# Values estimated by a neural network

| Crystal | Space group | Functional | mh* [m0] |
|---|---|---|---|
| Si12H13N3S | P-1 | ML-r2SCAN+rVV10 | 3.02 |
| GeNaInF₆ | No. 5 | ML-r2SCAN meta-GGA | 2.56 |
| CuNbMoO6 | P21 | ML-r2SCAN meta-GGA | 6.4 |
| magnesium orthostannate | No. 55 | ML-r2SCAN+U | 2.84 |